Estimated by a model fitted to DFT

Within ML-predicted r2SCAN+rVV10, Pm-3n Mo3Ge(110) on R32 Ni3Se2(10-11) is found to have a separation work of 3 J/m2. Within ML-predicted r2SCAN+rVV10, cubic ErSb(100) grown on hexagonal Mg(101̄1) is found to have a separation work of 1.2 J/m2. hexagonal Hf₂S(0001) grown on InSe(0001) [P6₃/mmc] was studied in ML-predicted r2SCAN+rVV10 (remark: this method failed a lab check: work of separation), where its separation work equals 2.6 J/m2. Within ML-predicted r2SCAN+rVV10, trigonal La₂O₂S(0001) grown on ferroelectric orthorhombic HfO₂(100) is found to have a separation work of 1.7 J/m2. tetragonal Y₂BiO₂(001) grown on trigonal Co₂AlSi₂(0001) was studied in ML-predicted r2SCAN+rVV10, where its separation work equals 2.5 J/m2. Within ML-predicted r2SCAN+rVV10, Fm-3m La(111) on I4/mmm WSi2(001) is found to have a separation work of 3.5 J/m2. Within ML-predicted r2SCAN+rVV10, tetragonal ZnSiAs₂(110) grown on rhombohedral NaInSe₂(101̄4) is found to have a separation work of 0.5 J/m2. tetragonal Ba₂PbO₄(110) grown on cuprite Cu₂O(110) was studied in ML-predicted r2SCAN+rVV10, where its separation work equals 1.5 J/m2. rhombohedral RbTbSe₂(0001) grown on rhombohedral Sb₂TeSe₂(0001) was studied in ML-predicted r2SCAN+rVV10, where its separation work equals 0.3 J/m2. hexagonal Mo₂GaC(101̄2) grown on orthorhombic NiSi(001) was studied in ML-predicted r2SCAN+rVV10, where its separation work equals 3 J/m2. Within ML-predicted r2SCAN+rVV10, zinc-blende ZnTe(111)B grown on cubic SrCl₂(111) is found to have a separation work of 0.2 J/m2. Within ML-predicted r2SCAN+rVV10, P6/mmm LaGa2(10-11) on R-3m Ba3Nb2O8(01-12) (remark: this method failed a lab check: work of separation) is found to have a separation work of 0.9 J/m2. hexagonal VB₂(101̄2) grown on hexagonal NiSb(101̄1) was studied in ML-predicted r2SCAN+rVV10, where its separation work equals 3.8 J/m2. Within ML-predicted r2SCAN+rVV10, P-6m2 WN(10-10) on P63/mmc PdTe(10-10) is found to have a separation work of 0.6 J/m2. cubic CoGa(110) grown on orthorhombic CaBr₂(110) was studied in ML-predicted r2SCAN+rVV10 (remark: this method failed a lab check: work of separation), where its separation work equals 0.3 J/m2. Pbcn Mo2C(101) on Pm-3m RuAl(111) was studied in ML-predicted r2SCAN+rVV10, where its separation work equals 5.2 J/m2.